ML estimates for known or invented materials (not first-principles results).

We ran ML-r2SCAN+rVV10 on ScZn14N7Cl10 (space group #164) (at 300 K) and found that its phonon thermal conductivity of the isotopically pure crystal is 1.81 W m⁻¹ K⁻¹. When V on Ta's site in Na8TaNb7O24 (space group R3) is calculated with ML-DD-RSH-CAM (remark: further charges may be stable), the (0/+1) level relative to the valence band maximum is 1.72 eV. We ran ML-r2SCAN and r2SCAN+rVV10 on CsScP2Se6 (space group Cm) and found that its high-frequency dielectric constant is 5.43. We ran ML-r2SCAN+rVV10 on the (100) surface of Ca11CdW2O12F12 (space group #1) and found that its surface energy is 0.90 J/m².